Every entry in this file is a machine-learned estimate of what the listed functional would return, not a calculated or measured result. Some random noise has been added.

ML-predicted r2SCAN+rVV10 relaxed work of adhesion for Co(0001) deposited over 9.7e14 H atoms per square centimetre on molybdenum disilicide-type WSi2(001) (remark: this method has passed no lab check, and failed one on pairs that react): 2.6 J/m².
ML-predicted HSE06 puts the association energy (energy released on pairing, with all species neutral) for an interstitial Na atom in the first coordination shell of the Ni_i defect in zinc-blende GaSb at 0.8 eV.
Turning to the nearest-neighbour pair of Be substituting for Y and a single Ta interstitial in bixbyite Y2O3, the ML-predicted HSE06 pair binding energy (energy of the isolated neutral defects minus that of the neutral pair) amounts to about 6.97 eV.
As for a single Ru interstitial at the WNi4/Si(001) interface (remark: an idealized interface), the best-site segregation energy (interface minus semiconductor interior) with ML-predicted r2SCAN comes out at about -1.8 eV.
The ML-predicted HSE06 value of the binding energy (energy released when two neutral defects form a neutral pair) for one B atom in an interstitial position immediately neighbouring a single Mn interstitial in orthorhombic Si2N2O is 4.1 eV.
In this work, the pair binding energy (neutral charge states, negative if unbound) for a single Co interstitial in the first coordination shell of a single Bi atom replacing Si in Si at the ML-predicted HSE06 level is about 0.4 eV.
If you need the binding energy (cost of moving the two defects far apart, all species neutral) for an adsorbed B atom in the first coordination shell of one Be atom in place of a host W atom in monolayer WSe2, ML-predicted HSE06 gives 3.0 eV.
